Surrogate-model predictions

{"compound": "monoclinic ZrO2", "space_group": "P21/c", "system": "C on Zr's site next to Li on Zr's site", "method": "surrogate HSE06", "remark": "shallow levels aren't counted", "E(+2/+1) - E_VBM [eV]": 0.58}
{"compound": "4H-SiC", "space_group": "P63mc", "system": "H on Si's site next to Zn on Si's site", "method": "ML-predicted HSE06", "remark": "shallow levels aren't counted", "E(−1/−2) - E_VBM [eV]": 1}
{"compound": "rhombohedral LaAlO3", "space_group": "R-3c", "system": "Br on O's site next to Ti on Al's site", "method": "ML-estimated HSE06", "remark": "shallow levels aren't counted", "E(+4/+2) - E_VBM [eV]": 0.25}
{"compound": "rutile TiO2", "space_group": "P42/mnm", "system": "interstitial C next to interstitial vanadium (V, which isn't a vacancy)", "method": "ML-predicted HSE06", "remark": "shallow levels aren't counted", "E(+2/+1) - E_VBM [eV]": 2.4}
{"compound": "ZnTe", "space_group": "F-43m", "system": "Te on Zn's site next to interstitial N", "method": "ML-HSE06", "remark": "shallow levels aren't counted", "E(0/−1) - E_VBM [eV]": 0.8}
{"compound": "low quartz (silicon(IV) oxide)", "system": "Fe–K complex (Fe_i–K_i)", "method": "surrogate HSE06", "remark": "shallow levels aren't counted", "E(+2/+1) - E_VBM [eV]": 3.15}
{"compound": "α-aluminum(III) oxide", "system": "S–H complex (S_O–H_i)", "method": "ML-predicted HSE06", "remark": "shallow levels aren't counted", "E(+5/+3) - E_VBM [eV]": 0.17}
{"compound": "CaF2", "space_group": "Fm-3m", "system": "In on Ca's site next to interstitial H", "method": "ML-estimated HSE06", "remark": "shallow levels aren't counted", "E(+2/0) - E_VBM [eV]": 5.11}
{"compound": "CuAu-type InGaAs2", "system": "La–Mo complex (La_In–Mo_Ga), modeled as an ordered alloy", "method": "ML-predicted HSE06", "remark": "shallow levels aren't counted", "E(+1/0) - E_VBM [eV]": 0.5}
{"compound": "InGaZnO4", "space_group": "P2/m", "system": "Sc on Zn's site next to interstitial Cr, an ordered alloy", "method": "surrogate HSE06", "remark": "shallow levels aren't counted", "E(+3/+2) - E_VBM [eV]": 1.58}
{"compound": "baddeleyite-type hafnium(IV) oxide", "system": "Nb–P complex (Nb_Hf–P_Hf)", "method": "estimated HSE06", "remark": "shallow levels aren't counted", "E(−1/−2) - E_VBM [eV]": 4.68}
{"compound": "rutile tin(IV) oxide", "system": "F–Mn complex (F_O–Mn_Sn)", "method": "ML-estimated HSE06", "remark": "shallow levels aren't counted", "E(+2/+1) - E_VBM [eV]": 0.58}